Q: What does ML-r2SCAN+rVV10 give for Al2CaRa2P4 (C2/m, No. 12) (T/K = 300)?
A: The lattice thermal conductivity κ_l in the absence of isotopic disorder is 3 W m⁻¹ K⁻¹.

Task: estimate the ML model of a dielectric-dependent hybrid+SOC result for NaSbO3/LaAl0.5Ga0.5O3 on PbHfO3(001) (remark: this method failed a lab check).
Answer: conduction band lineup (LaAl0.5Ga0.5O3 measured from NaSbO3) 3.0 eV

Task: estimate the ML-LDA result for Ti3V2N3 (P-3m1).
Answer: formation energy from the elements -1.6 eV per atom

Task: estimate the ML-r2SCAN+rVV10 result for HgZnTe2 (Pmn2_1, No. 31) (remark: without LO-TO splitting).
Answer: maximum zone-center phonon frequency (no LO-TO splitting) 178 cm^-1

Q: What does ML-r2SCAN+rVV10 give for the BiAsSe3 homobilayer (remark: this method failed a lab check)?
A: The interfacial work of separation is 0.30 J/m2.

Q: What does ML-r2SCAN+rVV10 give for a VAsRuPtS2(010) slab (Cm, No. 8)?
A: The E_surf is 1.5 J/m2.

Task: estimate the ML-HSE06+SOC result for Al0.6875Ga0.3125N/Mg0.375Zn0.625O, pseudomorphic on GaN(0001) (remark: this method failed a lab check).
Answer: valence band lineup (Al0.6875Ga0.3125N measured from Mg0.375Zn0.625O) -0.1 eV

Task: estimate the ML-r²SCAN result for a neutral O vacancy in Hf3TiO8 (P-1) (O-rich).
Answer: E_form 5.9 eV

Q: What does ML-r2SCAN with HSE06 band edges give for a C substitutional on O in NbLiO3 (R3c, No. 161) (remark: further charges may be stable)?
A: The transition level ε(0/+) measured from the VBM is 3.6 eV.

Task: estimate the ML-HSE06 result for BeB12N2 (R-3m, No. 166).
Answer: estimated E_g 2.4 eV

Task: estimate the ML-r²SCAN result for IrVNb2N (P4/mmm, No. 123).
Answer: unscreened plasma frequency 4.2 eV

Task: estimate the ML-r2SCAN with hybrid band edges result for a-Pr0.7Ga0.3O1.5 on top of 1L MoS2 (remark: a learned potential made the glass; this method failed a lab check; 4f levels left out).
Answer: conduction band offset (Pr0.7Ga0.3O1.5 minus MoS2) 3.2 eV

Q: What does ML-r2SCAN+rVV10 with HSE06 band edges give for the I4_1/a SrZnF4 (001)/Cmcm TlI (111) heterojunction?
A: The valence band lineup (SrZnF4 measured from TlI) is -4.5 eV.

Task: estimate the ML-r²SCAN result for FeCrI4 (I-4, No. 82).
Answer: shear modulus 5 GPa

Q: What does ML-r2SCAN+rVV10 with HSE06 band edges give for the P2_1/c SrNb2O6 (011)/Aea2 Si2CN4 (100) heterojunction?
A: The valence band lineup (SrNb2O6 measured from Si2CN4) is -1.0 eV.

Task: estimate the ML-r2SCAN+rVV10 result for 1L PtSe2/Al (111).
Answer: unrelaxed work of separation W_sep 0.7 J/m2